ML-r2SCAN+rVV10 with HSE06 band edges gives Hf(0001) on KCl(110) (rock salt structure) an electron injection barrier of 1.49 eV.
ML-r2SCAN with HSE06 band edges predicts that a vacancy on the sodium sublattice in sodium triniobate in Cmcm (remark: further charges may be stable) has an acceptor ionization energy (0/−) of 0.97 eV.
ML-r2SCAN predicts that the Ca-Mn-Al compound Ca2MnAl3 in P6_3/mmc has an E_form of -0.32 eV atom⁻¹.
ML-r2SCAN gives the (1 0 1) facet of hafnium zirconium carbide HfZr4C5 in I4/mmm an E_vac − E_F of 3.36 eV.
ML-r2SCAN predicts that In6UZrBa4Ge8 in P-4m2 has a modulus of rigidity of 23.9 GPa.
ML-r2SCAN predicts that the calcium gallium tin germanide Ca12GaSn9Ge2 in P-3m1 has a predicted bandgap energy of 0.00 eV.
ML-r2SCAN+rVV10 with HSE06 band edges gives the CaCN2(01-12) (R-3m)/BaTiO3(100) (Amm2) heterojunction, coincidence cell 3 a valence band discontinuity ΔE_v (positive if higher in the film) of 1.33 eV.
ML-r2SCAN with HSE06's shift gives amorphous Ni44Ta44Hf12 oxide (remark: a learned potential made the glass; this method failed a lab check) a predicted E_g (Tauc) of 4.61 eV.
ML-r2SCAN predicts that In3AsP2 in Cc (300 K) has a k_L (no isotope scattering) of 33 W/m·K.
ML-r2SCAN gives CuMg2(AsO4)2 in P-1 (remark: without LO-TO splitting) a maximum zone-center phonon frequency (no LO-TO splitting) of 893 1/cm.
an ML model of a learned potential gives amorphous La58Si32Ta10 oxynitride with 14% N a mass density of 5.56 g/cm^3.
ML-r2SCAN gives ZnGeP2O8 in C2/m (remark: without LO-TO splitting) a maximum zone-center phonon frequency (no LO-TO splitting) of 1215 1/cm.
ML-HSE06 predicts that amorphous 91.9GeO2–8.1Y2O3 (mol%) (remark: a learned potential made the glass) has a predicted bandgap energy with band tails included of 4.69 eV.
ML-r2SCAN+U predicts that the (2 0 -1) facet of V2Se2O11 in C2/m has a surface energy σ of 0.24 J m⁻².
ML-r2SCAN gives a neutral Si vacancy in Nd2SiO5 in C2/c (Si-rich) an E_form of 13.22 eV.
ML-HSE06 predicts that nitrogen on the boron site in Ca8B5N10At in Imma (remark: further charges may be stable) has a (+/0) defect level above the top of the valence band of 1.64 eV.
ML-r2SCAN predicts that RhPt4Zr6Hf6N3 in P4/nmm has a predicted bandgap energy of 0.00 eV.
ML-HSE06 predicts that the calcium vanadium fluoride CaVF6 in R-3 has an ε_∞ of 2.15.
ML-r2SCAN predicts that nickel fluoride in Pa-3 has an ε(0) of 5.98.
ML-r2SCAN+rVV10 with HSE06 band edges predicts that calcium at the sodium position in sodium thallium sulfide NaTlS2 in R-3m (remark: further charges may be stable) has an acceptor ionization energy (0/−) of 1.65 eV.
ML-r2SCAN with HSE06's shift gives a-Ge26Ga31Te19Se24 (remark: a learned potential made the glass; this method failed a lab check) a predicted E_g (Tauc) of 0.89 eV.
ML-HSE06+SOC gives the GaSb/Al0.75Ga0.25As0.75Sb0.25 interface, pseudomorphic on GaAs(001) (remark: this method failed a lab check) a conduction band discontinuity ΔE_c (positive if higher in the second layer) of -0.02 eV.
ML-vdW-DF-cx gives the (20-1) surface of YTe3 in P21/m an E_vac − E_F of 5.25 eV.
ML-r2SCAN with hybrid band edges gives amorphous Hf0.6Ti0.4O1.45N0.36 on 4H-SiC (remark: a learned potential made the glass; this method failed a lab check) a ΔE_c (insulator relative to the semiconductor) of -0.33 eV.